Estimates, from a fitted model

Key facts about Yb₆TeO₁₂ (R-3)
• ML-estimated melting point: 2474 K